Crystal; Symmetry; Functional; Remark; Result
amorphous silicon tellurium oxide (Te/(Si+Te) = 0.41); -; ML-r2SCAN+rVV10; a learned potential made the glass; mean bond length ⟨d⟩ 1.758 Å
Ca3AuAl3Si2; P-62m; ML-r2SCAN; -; solar absorptivity of the opaque material 45.9 %